Task: estimate the ML-HSE result for Cs3Mg2CrTe6SeS14 in Pmma, orthorhombic.
Answer: predicted band gap E_g 1.51 eV

Task: estimate the ML-HSE result for LuZn8Co15S32 in Cmce, orthorhombic.
Answer: predicted band gap E_g 1.58 eV